Machine-learning estimates, not calculations

hafnon (HfSiO$_4$), complex of a molybdenum-on-hafnium substitution and a tellurium-on-oxygen substitution (Mo$_{\mathrm{Hf}}$–Te$_{\mathrm{O}}$)
functional: surrogate hybrid DFT (HSE06)
remark: shallow levels aren't counted
transition level below conduction band (+2/+1): 4.64 eV